Surrogate-model predictions

## Rh(001)/ZrN(001) (rock salt type)
ML-predicted r2SCAN+rVV10 results
remark: this method has passed no lab check, and failed one on pairs that react
work of separation: 3.9 J m⁻²

## P-31c Ti6O(0001) on Pm-3m YPt3(111)
ML-predicted r2SCAN+rVV10 results
work of separation: 5.1 J m⁻²

## W(110) [Im-3m]/MgV₂O₆(10-1) [C2/m] interface
ML-predicted r2SCAN+rVV10 results
remark: this method failed a lab check: work of separation
work of separation: 2.3 J m⁻²

## PtGe₂(110) [Pnnm]/Al(100) [Fm-3m] interface
ML-predicted r2SCAN+rVV10 results
work of separation: 1.5 J m⁻²

## CsCl(100) [Pm-3m]/Li₂O(111) [Fm-3m] interface
ML-predicted r2SCAN+rVV10 results
work of separation: 0.3 J m⁻²

## AgScSe₂(0001) [P-3m1]/BAs(111)A [F-43m] interface
ML-predicted r2SCAN+rVV10 results
work of separation: 0.9 J m⁻²

## V₂B₃(010) [Cmcm]/PrB₆(111) [Pm-3m] interface
ML-predicted r2SCAN+rVV10 results
work of separation: 3.2 J m⁻²

## ScSb(100) [Fm-3m]/Ir₂P(100) [Fm-3m] interface
ML-predicted r2SCAN+rVV10 results
work of separation: 3.3 J m⁻²

## FePt(001) [P4/mmm]/TiSe₂(0001) [P-3m1] interface
ML-predicted r2SCAN+rVV10 results
work of separation: 1.6 J m⁻²

## Fd-3m LuIr2(111) on Fm-3m LuS(100)
ML-predicted r2SCAN+rVV10 results
work of separation: 3 J m⁻²

## Ba₂BiSbO₆(11-20) [R-3]/InP(100) [F-43m] interface
ML-predicted r2SCAN+rVV10 results
work of separation: 0.7 J m⁻²

## RuO₂(100) [P4₂/mnm]/CsS(011) [Immm] interface
ML-predicted r2SCAN+rVV10 results
remark: this method failed a lab check: work of separation
work of separation: 0.6 J m⁻²

## FePt(101) [P4/mmm]/V₅Si₃(100) [I4/mcm] interface
ML-predicted r2SCAN+rVV10 results
work of separation: 4.4 J m⁻²

## Ti₃O(10-11) [P-31c]/Hf(10-10) [P6₃/mmc] interface
ML-predicted r2SCAN+rVV10 results
work of separation: 4 J m⁻²

## OsSb₂(010) [Pnnm]/CuSbS₂(001) [Pnma] interface
ML-predicted r2SCAN+rVV10 results
work of separation: 0.8 J m⁻²

## MnF₂(100) [P4₂/mnm]/CdAs₂O₆(10-10) [P-31m] interface
ML-predicted r2SCAN+rVV10 results
work of separation: 0.8 J m⁻²